Rough figures, taken from calculations and perturbed at random

compound, space group, system, theory, remark, result
wurtzite ZnO, -, silver-on-zinc substitution (AgZn), approximate HSE06, -, trap level E_t − E_v (0/-1) 0.79 eV
NiSi, Pnma, "Ru migration by the vacancy mechanism, orthorhombic, on Ni's site, paired with a vacancy of Ni", approximate r2SCAN, -, migration barrier along [1 0 0] 3.14 eV
alpha-SnO, P4/nmm, K on Sn's site next to Na on Sn's site, approximate HSE06, -, "pair binding energy ((K_Sn-Na_Sn)^-2 formed from K_Sn^-1 + Na_Sn^-1, isolated defects minus complex) 0.05 eV"
hexagonal GaN, -, carbon-on-gallium substitution complexed with a carbon-on-gallium substitution (CGa–CGa), approximate HSE06, -, "pair binding energy (Fermi energy at mid-gap, isolated defects minus complex) 0.5 eV"
SiO2, P3221, "C migration by the vacancy mechanism, α-quartz, on O's site, paired with a vacancy of O, charge -2", approximate r2SCAN, "The r2SCAN search in the smaller supercell gave a path whose top lies 0.4 eV above this path's highest saddle in that same cell; In r2SCAN a form with the empty site further from the guest, or the host further rearranged, lies up to 0.8 eV below the lowest compact form; The r2SCAN search in 72 sites also met a path whose top is at only about 4.2 eV; The lowest form's or the saddle's largest moves, in the smaller cell and then in HSE06, add up to over 0.8 Å, so HSE06's value is less sure", migration barrier along [0 0 1] 4.15 eV
HfSiO4, "I41/amd, no. 141", "copper hopping between interstitial positions, zircon-type, 2+ charge state, unpaired electrons: 1", approximate r2SCAN, -, migration barrier along [0 0 1] 0.83 eV
c-In2O3, -, zinc-on-indium substitution complexed with a molybdenum-on-indium substitution (ZnIn–MoIn), approximate HSE06, the host may rearrange around Zn_In(+1), "pair binding energy (Fermi level at the host's own trapped hole's level, isolated defects minus complex) 0.35 eV"
ordered Hf0.5Zr0.5O2, "Pc, no. 7", "chromium hopping between interstitial positions, ordered ferroelectric, 3+ charge state, unpaired electrons: 3", approximate HSE06, -, migration barrier along [1 0 0] 3.61 eV
baddeleyite-type HfO2, -, scandium-on-hafnium substitution complexed with an indium-on-hafnium substitution (ScHf–InHf), approximate HSE06, -, "pair binding energy ((In_Hf-Sc_Hf)^-1 formed from In_Hf^0 + Sc_Hf^-1, isolated defects minus complex) -0.2 eV"
4H-SiC, "P63mc, no. 186", nitrogen-on-carbon substitution complexed with a chlorine-on-carbon substitution (NC–ClC), approximate HSE06, -, "pair binding energy ((Cl_C-N_C)^+3 formed from Cl_C^+2 + N_C^+1, isolated defects minus complex) -0.68 eV"
ZnGaInO4, "P2/m, no. 10", "zinc on the gallium site complexed with a tungsten-on-indium substitution (ZnGa–WIn), atomically ordered alloy", approximate HSE06, W_In(+3) may not be converged, "pair binding energy (Fermi energy at the valence band edge, isolated defects minus complex) 0.32 eV"
Ga2O3, C2/m, "Co migration by the interstitial mechanism, β-phase, charge +1, unpaired electrons: 2", approximate HSE06, -, migration barrier along [0 1 0] 0.53 eV
wurtzite AlN, -, zinc-on-aluminum substitution complexed with a titanium-on-aluminum substitution (ZnAl–TiAl), approximate HSE06, -, "pair binding energy (neutral pair from neutral constituents, isolated defects minus complex) 3.07 eV"
Si2N2O, "Cmc21, no. 36", nitrogen monovacancy complexed with oxygen on the nitrogen site (VN–ON), approximate HSE06, v_N can rearrange into a lower defect, "pair binding energy ((O_N-V_N)^0 formed from O_N^+1 + V_N^-1, isolated defects minus complex) 2.02 eV"
hexagonal BN, -, boron monovacancy complexed with a silicon-on-boron substitution (VB–SiB), approximate HSE06, Si_B–v_B(-3) may not be converged; Si_B–v_B(-4) may not be converged; at or just beyond a band edge in HSE06, trap depth E_c − E_t (-3/-4) -0.13 eV
zinc-blende BAs, -, hydrogen at an interstitial site complexed with a boron monovacancy (H_i–V_B), approximate HSE06, -, "pair binding energy (neutral pair from neutral constituents, isolated defects minus complex) 2.85 eV"
BeO, "P63mc, no. 186", "diffusion of beryllium-site magnesium via beryllium vacancies, wurtzite, 2- charge state", approximate r2SCAN, -, migration barrier in the (0 0 1) plane 1.9 eV
Si-I, -, nitrogen substitutional complexed with a nitrogen substitutional (NSi–NSi), approximate HSE06, -, "pair binding energy ((N_Si-N_Si)^0 formed from N_Si^0 + N_Si^0, isolated defects minus complex) 2.74 eV"
Mo, "Im-3m, no. 229", "hydrogen hopping between interstitial positions, bcc", approximate r2SCAN, -, E_m (3D) 0.42 eV
zinc-blende GaAs, F-43m, Be on Ga's site next to Cu on Ga's site, approximate HSE06, -, trap level E_t − E_v (-1/-2) 0.49 eV
diamond-cubic Ge, -, indium substitutional complexed with a boron substitutional (InGe–BGe), approximate HSE06, -, "pair binding energy ((B_Ge-In_Ge)^-2 formed from B_Ge^-1 + In_Ge^-1, isolated defects minus complex) -0.52 eV"
α-Al2O3, "R-3c, no. 167", titanium-on-aluminum substitution complexed with a lanthanum-on-aluminum substitution (TiAl–LaAl), approximate HSE06, -, trap level E_t − E_v (+2/+1) 1.1 eV
2H-MoS2, P63/mmc, Cl on S's site next to F on S's site, approximate HSE06, -, "pair binding energy ((Cl_S-F_S)^0 formed from Cl_S^0 + F_S^0, isolated defects minus complex) -0.07 eV"
SnO2, "P42/mnm, no. 136", "iron hopping between interstitial positions, rutile, 2+ charge state, unpaired electrons: 4", approximate HSE06, "In r2SCAN, at the highest saddle, a mostly filled level lies 0.29 eV above the host's conduction edge, so with that method's gap the defect may not hold this charge there", migration barrier along [0 0 1] 0.48 eV
GeO2, P42/mnm, "Mo migration by the interstitial mechanism, rutile, charge +2, unpaired electrons: 2", approximate r2SCAN, -, migration barrier along [0 0 1] 1.97 eV
cubic diamond (C), -, silicon substitutional complexed with a phosphorus substitutional (SiC–PC), approximate HSE06, -, "pair binding energy ((P_C-Si_C)^+1 formed from P_C^+1 + Si_C^0, isolated defects minus complex) -1.72 eV"
monoclinic ZrO2, P21/c, vacancy of O next to a vacancy of O, approximate HSE06, -, trap level E_t − E_v (+2/+1) 3.8 eV
B1 MgO, -, oxygen monovacancy complexed with an aluminum-on-magnesium substitution (VO–AlMg), approximate HSE06, -, "pair binding energy ((Al_Mg-V_O)^+1 formed from Al_Mg^+1 + V_O^0, isolated defects minus complex) 0.34 eV"
ZnSe, "F-43m, no. 216", "iron hopping between interstitial positions, zinc-blende, 2+ charge state, unpaired electrons: 4", approximate r2SCAN, -, E_m (3D) 0.81 eV
α-CaF2, -, calcium monovacancy complexed with a sodium-on-calcium substitution (VCa–NaCa), approximate HSE06, Na_Ca–v_Ca(-3) may not be converged, "pair binding energy ((Na_Ca-V_Ca)^-3 formed from Na_Ca^-1 + V_Ca^-2, isolated defects minus complex) -1.11 eV"
ordered Si0.5Ge0.5, "F-43m, no. 216", "zinc hopping between interstitial positions, ordered zinc-blende, 2+ charge state", approximate r2SCAN, -, E_m (3D) 0.37 eV
rhombohedral LaAlO3, R-3c, Ca on La's site next to Sr on La's site, approximate HSE06, -, trap level E_t − E_v (0/-1) 0.35 eV